Estimated by a model fitted to DFT

When a Sn_Hf-Lu_Hf pair in monoclinic HfO2 is calculated with ML-predicted HSE06, the binding energy (positive if they attract) (between neutral defects) is 0.15 eV.